Estimates for ideal, clean interfaces

Q: What does ML-r2SCAN+rVV10 give for Fm-3m Al(111) on P63/mmc C(0001)?
A: The separation work is 0.25 J/m^2.

Task: estimate the ML-r2SCAN+rVV10 result for body-centered cubic Ra(110) covered by delafossite PtCoO2(11-20).
Answer: separation work 2.53 J/m^2

Q: What does ML-r2SCAN+rVV10 give for cubic BaNbO3(111) covered by orthorhombic VB(010)?
A: The separation work is 3.05 J/m^2.

Q: What does ML-r2SCAN+rVV10 give for Cd(0001) on YSi(010) (CrB structure) (remark: this method has passed no lab check, and failed one on pairs that react)?
A: The ideal work of separation (W_sep) is 1.54 J/m^2.

Task: estimate the ML-r2SCAN+rVV10 result for face-centered cubic Rh(100) covered by 3C-Ag(111).
Answer: separation work 3.29 J/m^2

Task: estimate the ML-r2SCAN+rVV10 result for Pnma SrRuO3(010) on Fm-3m Ir(110).
Answer: separation work 3.8 J/m^2

Task: estimate the ML-r2SCAN+rVV10 result for cubic CoGa(111) covered by ζ-Fe2N-type W2C(010).
Answer: separation work 5.31 J/m^2

Task: estimate the ML-r2SCAN+rVV10 result for tetragonal Si3Ge(210) [diamond structure (310)] covered by orthorhombic KCuO2(010).
Answer: separation work 1.57 J/m^2